Estimates, from a fitted model

ML-estimated modulus of rigidity [GPa]:
MgSb: 23.4
GeSi$_2$Ti$_3$: 95
SrH$_4$SO$_6$: 15.2
EuTiBi3O8: 47.3
Ga$_2$Ge$_2$S$_7$ (C2/m, #12): 16.6
Eu$_3$In$_{1.94}$Ga$_{0.06}$P$_4$: 32.6
HgP$_2$: 30.4
Cd$_3$YSb$_2$As: 24.2